Estimated by a model fitted to DFT

Q: What does ML-estimated r2SCAN+rVV10 give for Fe(110) with a TaB(001) overlayer?
A: The work of separation is 4.27 J/m².

Task: estimate the ML-estimated r2SCAN+rVV10 result for AlInP₂(112) [zincblende (110)] with a NdPt₂(110) overlayer (remark: this method failed a lab check: work of separation).
Answer: work of separation 2.24 J/m²

Q: What does ML-estimated r2SCAN+rVV10 give for I-4 Zr3Te(100) on I4/mmm SnF4(001) (remark: this method failed a lab check: work of separation)?
A: The work of separation is 3.87 J/m².

Task: estimate the ML-estimated r2SCAN+rVV10 result for LaOF(001) with a BaWO₄(001) overlayer.
Answer: work of separation 1.48 J/m²